Estimates from a network trained on simulations for real and hypothetical materials (not first-principles results)

ML-r2SCAN run on orthorhombic Ni₅Pd₂Sb (space group Fmmm, No. 69) finished: Drude plasma energy ħΩ_p = 3.82 eV